Approximate values from a learned model for known or invented materials (not calculations)

With ML-r2SCAN with HSE06 band edges, we obtain for a vanadium-for-Hf substitution in Hf3ZrO8 [P1] (remark: further charges may be stable) a transition level above valence band (+1/0) of 2.13 eV.